Neural-network predictions for materials that may not exist (not first-principles results):

formula	functional	remark	result
Si$_{0.64}$Sr$_{0.15}$Sc$_{0.13}$Ta$_{0.08}$O$_{1.82}$ glass	ML-r2SCAN meta-GGA	a learned potential made the glass	predicted gap with tail states 4.3 eV
Si$_{0.47}$La$_{0.46}$Ti$_{0.07}$O$_{1.77}$ glass	ML-HSE06 hybrid DFT	a learned potential made the glass	predicted gap with tail states 5.1 eV
amorphous Al47La36Pd9Si8 oxide	ML-HSE06 hybrid DFT	a learned potential made the glass	predicted gap with tail states 4.7 eV
amorphous Si50Ta36Ti14 oxide	ML-HSE06 hybrid DFT	a learned potential made the glass	predicted gap with tail states 4.8 eV
Mg$_{0.49}$Si$_{0.4}$Y$_{0.11}$O$_{1.46}$ glass	ML-HSE06 hybrid DFT	a learned potential made the glass	predicted gap with tail states 5.4 eV
amorphous Ge15Te55Se30	ML-HSE06 hybrid DFT	a learned potential made the glass	predicted gap without tail states 1.5 eV
Si$_{0.76}$Sr$_{0.17}$Al$_{0.07}$O$_x$ glass	ML-HSE06 hybrid DFT	a learned potential made the glass	predicted gap with tail states 5.5 eV
silicon yttrium oxynitride glass (Si$_{0.65}$Y$_{0.35}$O$_{1.373}$N$_{0.301}$)	ML-HSE06 hybrid DFT	a learned potential made the glass	predicted gap with tail states 4.8 eV
Si$_{0.58}$Y$_{0.33}$Ta$_{0.09}$O$_{1.88}$ glass	ML-HSE06 hybrid DFT	a learned potential made the glass	predicted gap with tail states 5.5 eV
amorphous Se14Si9Sb6Te71	ML-r²SCAN+D3	a learned potential made the glass	predicted gap without tail states 1.0 eV
amorphous Al56Sr26Ge18 oxide	ML-HSE06 hybrid DFT	a learned potential made the glass	predicted gap with tail states 4.9 eV
Si$_{0.57}$Ta$_{0.33}$La$_{0.1}$O$_{2.12}$ glass	ML-r2SCAN meta-GGA	a learned potential made the glass	predicted gap with tail states 4.0 eV
Te$_{0.58}$As$_{0.33}$Sb$_{0.09}$ glass	ML-r²SCAN+D3	a learned potential made the glass	predicted gap without tail states 1.0 eV
Se$_{0.87}$Sb$_{0.13}$ glass	ML-r²SCAN+D3	a learned potential made the glass	predicted gap without tail states 1.3 eV
amorphous Sb40Ta36Y24 oxynitride with 29% N	ML-r2SCAN meta-GGA	a learned potential made the glass	predicted gap with tail states 2.5 eV
silicon aluminum oxynitride glass (Si$_{0.9}$Al$_{0.1}$O$_{1.016}$N$_{0.623}$)	ML-r2SCAN meta-GGA	a learned potential made the glass	predicted gap with tail states 3.8 eV
Al$_{0.54}$Si$_{0.3}$Y$_{0.09}$Sc$_{0.07}$O$_{1.65}$ glass	ML-HSE06 hybrid DFT	a learned potential made the glass	predicted gap with tail states 5.6 eV
Sr$_{0.45}$Si$_{0.36}$Sc$_{0.19}$O$_{1.46}$ glass	ML-r2SCAN meta-GGA	a learned potential made the glass	predicted gap with tail states 4.2 eV
silicon yttrium magnesium oxynitride glass (Si$_{0.62}$Y$_{0.22}$Mg$_{0.16}$O$_{1.301}$N$_{0.286}$)	ML-HSE06 hybrid DFT	a learned potential made the glass	predicted gap with tail states 4.7 eV
Ta$_{0.68}$La$_{0.32}$O$_{2.18}$ glass	ML-r2SCAN meta-GGA	a learned potential made the glass	predicted gap with tail states 3.8 eV
Si$_{0.99}$La$_{0.01}$O$_x$ glass	ML-r2SCAN meta-GGA	a learned potential made the glass	predicted gap with tail states 5.2 eV
titanium silicon oxynitride glass (Ti$_{0.72}$Si$_{0.28}$O$_{1.128}$N$_{0.581}$)	ML-r2SCAN meta-GGA	a learned potential made the glass	predicted gap with tail states 2.0 eV
Si$_{0.6}$Al$_{0.34}$La$_{0.06}$O$_{1.8}$ glass	ML-r2SCAN meta-GGA	a learned potential made the glass	predicted gap with tail states 4.4 eV
Te$_{0.77}$Sb$_{0.13}$S$_{0.1}$ glass	ML-HSE06 hybrid DFT	a learned potential made the glass	predicted gap without tail states 1.1 eV
amorphous Ge47Sb20Si7Te26	ML-HSE06 hybrid DFT	a learned potential made the glass	predicted gap without tail states 1.3 eV
Te$_{0.55}$As$_{0.23}$S$_{0.12}$Se$_{0.1}$ glass	ML-r²SCAN+D3	a learned potential made the glass	predicted gap without tail states 1.1 eV
amorphous Si40Sr40Al20 oxide	ML-r2SCAN meta-GGA	a learned potential made the glass	predicted gap with tail states 4.2 eV
As$_{0.44}$Ge$_{0.23}$S$_{0.17}$Te$_{0.16}$ glass	ML-HSE06 hybrid DFT	a learned potential made the glass	predicted gap without tail states 1.6 eV
Si$_{0.5}$Ga$_{0.45}$Ti$_{0.05}$O$_{1.78}$ glass	ML-r2SCAN meta-GGA	a learned potential made the glass	predicted gap with tail states 3.6 eV
silicon magnesium strontium oxynitride glass (Si$_{0.46}$Mg$_{0.36}$Sr$_{0.18}$O$_{1.044}$N$_{0.277}$)	ML-r2SCAN meta-GGA	a learned potential made the glass	predicted gap with tail states 3.3 eV
glassy Ga$_{0.77}$Al$_{0.12}$Sb$_{0.11}$	ML-HSE06 hybrid DFT	a learned potential made the glass	predicted gap without tail states 1.9 eV
silicon magnesium yttrium oxynitride glass (Si$_{0.45}$Mg$_{0.33}$Y$_{0.22}$O$_{0.846}$N$_{0.476}$)	ML-r2SCAN meta-GGA	a learned potential made the glass	predicted gap with tail states 3.3 eV